compound; theory; remark; work of separation [J/m²]
Fm-3m BaO(100) covered by Im-3m Nb(110); ML-r²SCAN+rVV10; this method failed a lab check; 1.3
Pnma YScO3(100) covered by P63/mmc Zr(0001); ML-r²SCAN+rVV10; this method failed a lab check; 2.2
P4/mbm V3B2(110) covered by Cmcm CaTi2O4(001); ML-r²SCAN+rVV10; this method failed a lab check; 3.2
P63mc CdSe(11-20) on P212121 Rb2S5(001); ML-r²SCAN+rVV10; this method failed a lab check; 0.3
Fm-3m HfO2(110) on R-3m HgIn(11-20); ML-r²SCAN+rVV10; this method failed a lab check; 1.0
I-42d CuInS2(110) covered by Im-3m Nb(110); ML-r²SCAN+rVV10; this method failed a lab check; 2.7
P4/nmm LaSF(001) covered by P-6m2 GaSe(0001); ML-r²SCAN+rVV10; this method failed a lab check; 0.3
I41/a HfGeO4(103) covered by P4/mmm CoPt(100); ML-r²SCAN+rVV10; this method failed a lab check; 2.3
Cmcm SrSn(010) covered by P4/nmm LaOCl(001); ML-r²SCAN+rVV10; this method failed a lab check; 0.5
Pnma PbSi2O5(100) covered by Pnma YCuS2(101); ML-r²SCAN+rVV10; this method failed a lab check; 0.5
Fm-3m Ni(100) on P42/mnm MgSb2O6(100); ML-r²SCAN+rVV10; this method failed a lab check; 2.3
Fm-3m TaC(100) covered by I4/mcm W5Si3(100); ML-r²SCAN+rVV10; this method failed a lab check; 2.4
I-42d CuInS2(101) covered by Pm-3m LaSn3(110); ML-r²SCAN+rVV10; this method failed a lab check; 1.2
Pm-3m KMgF3(100) covered by Fm-3m TiN(100), coincidence cell 3; ML-r²SCAN+rVV10; this method failed a lab check; 1.0
Pm-3m ScAl3(100) covered by P-3m1 Co2AlSi2(11-20), coincidence cell 2; ML-r²SCAN+rVV10; this method failed a lab check; 2.8
P-3m1 ThCu2P2(0001) covered by I4/mcm CuAl2(101); ML-r²SCAN+rVV10; this method failed a lab check; 1.6
P-43m Cu3TaS4(110) covered by Fm-3m Cu(100), coincidence cell 3; ML-r²SCAN+rVV10; this method failed a lab check; 1.3
P6322 CaTa4O11(10-12) on R-3m RbHoS2(10-14); ML-r²SCAN+rVV10; this method failed a lab check; 1.0
Pnma PbBr2(001) covered by F-43m CdTe(111)A; ML-r²SCAN+rVV10; this method failed a lab check; 0.4
F-43m SiC(110) covered by P-4m2 AlGaAs2(001) [zincblende (100)]; ML-r²SCAN+rVV10; this method failed a lab check; 1.7
I-42d CuInSe2(101) covered by Amm2 KNbO3(010), coincidence cell 2; ML-r²SCAN+rVV10; this method failed a lab check; 0.6
Fm-3m CoSi2(111) covered by Pm-3m CoAl(111); ML-r²SCAN+rVV10; this method failed a lab check; 4.4
Pbcm PbO(100) covered by Fm-3m Cu(111); ML-r²SCAN+rVV10; this method failed a lab check; 0.7
P212121 SnF2(100) covered by R-3m RbLuO2(10-14); ML-r²SCAN+rVV10; this method failed a lab check; 0.8
P63/mmc CrSb(0001) on Pnma MoO3(100); ML-r²SCAN+rVV10; this method failed a lab check; 2.1
Cmc21 SrBi2Ta2O9(100) covered by Pnma SnSe(100); ML-r²SCAN+rVV10; this method failed a lab check; 0.5
P3221 SiO2(10-11) covered by Pm-3m NbIr3(110), coincidence cell 2; ML-r²SCAN+rVV10; this method failed a lab check; 2.7
Ibam SiS2(100) covered by R-3c Ga2O3(0001); ML-r²SCAN+rVV10; this method failed a lab check; 0.4
Pnma Sr2Ge(100) covered by Fm-3m Au(100); ML-r²SCAN+rVV10; this method failed a lab check; 1.9
Imma Zn2SnO4(001) [spinel (100)] covered by I41/a ZrGeO4(103); ML-r²SCAN+rVV10; this method failed a lab check; 1.9
Fd-3m Si(111) covered by Cmcm CaSO4(001), coincidence cell 2; ML-r²SCAN+rVV10; this method failed a lab check; 0.6
Pmn21 Ag3AsS4(010) covered by P21/c MoO2(100); ML-r²SCAN+rVV10; this method failed a lab check; 0.8